Approximate values from a learned model for possibly hypothetical materials (not calculations):

Formula & Symmetry & System & Method & Remark & Result \\
\hline
AlAu$_6$Ta$_2$ & #69 & - & ML-r2SCAN & - & plasma frequency 4.85 eV \\
W$_3$O$_{12}$B$_2$ & #147 & - & ML-HSE06 & - & estimated bandgap 3.25 eV \\
GaP/GaAs on AlAs0.125P0.875(110) & - & - & ML-HSE06 with spin–orbit coupling & this method failed a lab check & CBM of the second layer relative to the first layer -0.16 eV \\
Ga$_2$LaN$_3$ & #9 & 300 K & ML-r2SCAN & - & lattice thermal conductivity without isotope scattering 5.7 W/(m K) \\